Crystal	Space group	System	Method	Remark	Result
BeNa$_2$K$_2$P$_2$	R$\bar{3}$m	oxygen atom occupying a phosphorus lattice site (O$_\text{P}$)	ML-r2SCAN+rVV10 with HSE06 band edges	further charges may be stable	(1+/0) CTL above the VBM 1.7 eV
CaNb$_2$O$_{21}$As$_6$	C2/m	-	ML-DFT (r2SCAN)	-	effective mass of a hole (m*$_h$) 6 mₑ
La$_{0.41}$Sr$_{0.33}$Hf$_{0.26}$O$_x$ glass	-	-	ML-r2SCAN with HSE06's shift	a learned potential made the glass; this method failed a lab check	predicted E$_{Tauc}$ 5.0 eV
InCo$_3$Fe$_2$	Cmmm	-	ML-DFT (r2SCAN)	-	shear modulus μ 86 GPa
crystalline Ag3Ti on amorphous Al2O3	-	-	ML-DFT (r2SCAN)	a learned potential made the glass; this method failed a lab check	Φ$_m$,eff 4.1 eV
amorphous Zn38Si36Ge26 oxide	-	-	ML-r2SCAN+rVV10	a learned potential made the glass	formation energy -2.2 eV atom⁻¹
Li$_4$P$_2$S$_6$	P$\bar{3}$m1	chlorine atom occupying a sulfur lattice site (Cl$_\text{S}$)	ML-DD-RSH-CAM	further charges may be stable	(0/1-) CTL above the VBM 2.4 eV
BAs(001)/Pt$_3$In interface	-	-	ML-DFT (r2SCAN)	-	specific interfacial energy 0.4 J/m2
bilayer Li2WSe4	-	-	ML-r2SCAN+rVV10	this method failed a lab check	ideal work of separation 0.20 J/m2
ZrPt3 on H-terminated diamond(111)	-	-	ML-r2SCAN with HSE06 band edges	this method failed a lab check	electron injection barrier 4.6 eV
Fe2W2O7	Amm2	-	ML-r2SCAN+U	-	shear modulus μ 71 GPa
Na$_3$SbTeSe$_3$	R3m	native selenium interstitial (Se$_\text{i}$), at the allowed chemical potentials that minimize its formation energy	ML-r2SCAN with HSE06 band edges	further charges may be stable	defect formation enthalpy with the Fermi energy at midgap 0.9 eV